Estimates, from a fitted model

Table. ML-estimated bandgap [electronvolts].
Na0.5GePb1.6625Sn0.0875S4 = 2.01
CsGeI2.88Cl0.12 = 1.66
Ba2CoNa2(SO)2 = 1.88
Br4O12Ti = 3.67
HMnN = 2.56
SnMgNa2Se4 = 2.30
K2Sn3Bi2S10 = 1.64
Zn0.75Mg0.25F2 = 8.43